Surrogate-model predictions

{"formula": "InGaZnO4", "sg": "P2/m", "case": "nearest-neighbor pair of P at a Ga site and Na substituting for Ga, an ordered alloy", "xc": "ML-estimated HSE06", "reaction energy gain for Na_Ga(-2) + P_Ga(+2) → Na_Ga–P_Ga(0) [eV]": 1.76}
{"formula": "silicon", "case": "S in place of one Si atom next to a Na_i interstitial", "xc": "surrogate HSE06", "energy released by the reaction S_Si(0) + Na_i(+1) → S_Si–Na_i(+1) [eV]": 0.68}
{"formula": "monoclinic HfO2", "case": "Ag at a Hf site next to B on the Hf site", "xc": "estimated HSE06", "remark": "shallow levels aren't counted", "-2/-3 level relative to the VBM [eV]": 2.12}
{"formula": "α-quartz SiO2", "case": "complex of a K interstitial and a Na atom at an interstitial site", "xc": "estimated HSE06", "remark": "shallow levels aren't counted", "ε(+2/0) − E_V [eV]": 5.13}
{"formula": "monoclinic Ga2O3", "case": "Nb substituting for Ga with the Ge_Ga substitutional defect as its nearest neighbour", "xc": "surrogate HSE06", "energy gain upon Ge_Ga(+1) + Nb_Ga(+1) → Ge_Ga–Nb_Ga(+2) [eV]": -0.31}
{"formula": "bixbyite In2O3", "case": "extra Cl atom between lattice sites and one F atom in an interstitial position on neighbouring sites", "xc": "ML-HSE06", "energy gain upon Cl_i(+1) + F_i(0) → Cl_i–F_i(+1) [eV]": 0.31}
{"formula": "AlN", "sg": "P63mc", "case": "migration of interstitial Re, wurtzite, charge +2", "xc": "surrogate r2SCAN", "rate-limiting migration barrier [eV]": 1.95}
{"formula": "4H-SiC", "case": "La_Si-Sn_C complex", "xc": "ML-estimated HSE06", "binding energy (positive if they attract) (La_Si(+1) + Sn_C(+2) → La_Si–Sn_C(+3)) [eV]": 1.47}
{"formula": "zinc-blende GaAs", "case": "extra Mn atom between lattice sites adjacent to P substituting for As", "xc": "estimated HSE06", "binding energy for E_F pinned at the conduction band's bottom [eV]": 0.15}
{"formula": "Hf0.5Zr0.5O2 in hafnia's polar orthorhombic form, with Hf and Zr in alternate (001) planes", "case": "Ca_Zr substitution paired with a K atom occupying a Zr site", "xc": "ML-HSE06", "complex binding energy with E_F at the conduction band's bottom [eV]": -0.73}
{"formula": "2H-WS2", "sg": "P63/mmc", "case": "complex of an extra Fe atom between lattice sites and Si at a site normally held by S at nearest-neighbour separation", "xc": "ML-estimated HSE06", "charge-conserving binding energy for Si_S(-1) + Fe_i(+1) → Si_S–Fe_i(0) [eV]": 1.73}
{"formula": "α-GaN", "case": "interstitial F atom with an extra O atom between lattice sites as its nearest neighbour", "xc": "estimated HSE06", "complex binding energy for total charge +1 [eV]": 1.31}
{"formula": "zinc-blende CdTe", "case": "extra C atom between lattice sites directly beside the Te monovacancy", "xc": "estimated HSE06", "remark": "shallow levels aren't counted", "transition level above valence band (+2/0) [eV]": 0.9}
{"formula": "C", "sg": "Fd-3m", "case": "substitutional Pd on the C sublattice next to Sc replacing a C atom", "xc": "estimated HSE06", "remark": "shallow levels aren't counted", "location of ε(+1/0) above the valence band edge [eV]": 1.72}
{"formula": "β-Si3N4", "case": "Fe_Si-Zn_Si pair", "xc": "surrogate HSE06", "remark": "shallow levels aren't counted", "transition level above valence band (+1/0) [eV]": 0.16}
{"formula": "wurtzite ZnO", "sg": "P63mc", "case": "nearest-neighbor pair of interstitial N and Cu at a Zn site", "xc": "ML-estimated HSE06", "remark": "shallow levels aren't counted", "ε(0/-1) referenced to the valence band edge [eV]": 1.92}
{"formula": "zinc-blende AlAs", "case": "empty As lattice site and substitutional Na on the Al site side by side", "xc": "ML-predicted HSE06", "binding energy evaluated at the conduction band's bottom [eV]": 0.52}
{"formula": "zinc-blende GaP", "case": "Si_Ga-Cr_i pair", "xc": "estimated HSE06", "pair binding energy at total charge +2 [eV]": -0.31}
{"formula": "YOF", "sg": "R-3m", "case": "C atom at an interstitial site carrying total charge 0, rhombohedral", "xc": "ML-predicted HSE06", "kinetic barrier to long-range diffusion [eV]": 1.66}
{"formula": "rock-salt MgO", "case": "complex of barium at a magnesium site and substitutional yttrium on the magnesium sublattice", "xc": "ML-HSE06", "binding energy of the +1 complex [eV]": 0.02}
{"formula": "diamond-cubic Ge", "case": "extra O atom between lattice sites adjacent to S occupying one Ge site", "xc": "ML-HSE06", "remark": "shallow levels aren't counted", "energy of the +2/+1 transition above the valence band top [eV]": 0.28}
{"formula": "sapphire (Al2O3)", "case": "interstitial Cu next to interstitial O", "xc": "ML-predicted HSE06", "defect-pair binding energy for Cu_i(+1) + O_i(-1) → Cu_i–O_i(0) [eV]": 1.54}
{"formula": "zinc-blende InP", "sg": "F-43m", "case": "Ga at an In site next to a P atom occupying an In site", "xc": "estimated HSE06", "binding energy (positive if they attract) (Ga_In(0) + P_In(0) → Ga_In–P_In(0)) [eV]": 0.09}
{"formula": "Si2N2O", "sg": "Cmc21", "case": "Ca_Si substitutional defect paired with one Co atom in an interstitial position at nearest-neighbour distance", "xc": "ML-estimated HSE06", "binding energy when E_F lies at mid-gap [eV]": 2.3}
{"formula": "zircon-type HfSiO4", "case": "Al on Hf's site next to S on O's site", "xc": "estimated HSE06", "reaction energy gain for Al_Hf(-1) + S_O(+4) → Al_Hf–S_O(+3) [eV]": 3.5}